Estimated by a model fitted to DFT

When the K_Si-S_Si pair in diamond cubic Si (Fd-3m) is calculated with ML-HSE06 (remark: shallow levels aren't counted), the 0/-1 ionization level above the VBM is 0.93 eV.